According to ML-r2SCAN, Ag2Sc2TiSe6 in P-31m, #162 has a ∂E_g/∂p of -43 meV/GPa.
At the ML-r2SCAN level, Ag2CdZnF6 in C2/m, #12 shows a ∂E_g/∂p of -13 meV/GPa.
According to ML-r2SCAN, AgCuSbO4 in P21/c, #14 has a ∂E_g/∂p of 9 meV/GPa.
According to ML-r2SCAN, Li3SmEr2S6 in R-3m, #166 (remark: 4f levels left out) has a ∂E_g/∂p of -73 meV/GPa.
At the ML-r2SCAN level, Ag2AuSbS4 in Fmm2, #42 shows a ∂E_g/∂p of -21 meV/GPa.
At the ML-r2SCAN+rVV10 level, C4H4ClN2O3Rb in P21/c, #14 shows a ∂E_g/∂p of -16 meV/GPa.
At the ML-r2SCAN level, BaMgAl2P5O16F3 in C2/c, #15 shows a ∂E_g/∂p of 70 meV/GPa.
At the ML-r2SCAN level, Tl2LaCeSe4 in P2/m, #10 shows a ∂E_g/∂p of -44 meV/GPa.
According to ML-r2SCAN+rVV10, InY3Se6 in P21/m, #11 has a ∂E_g/∂p of -30 meV/GPa.
According to ML-r2SCAN+rVV10, B18H12FeN6S4 in P-1, #2 has a ∂E_g/∂p of -15 meV/GPa.
At the ML-r2SCAN level, Mg2ScVN4 in P2/m, #10 shows a ∂E_g/∂p of -5 meV/GPa.
At the ML-r2SCAN level, CuCoPtO4 in Imma, #74 shows a ∂E_g/∂p of 11 meV/GPa.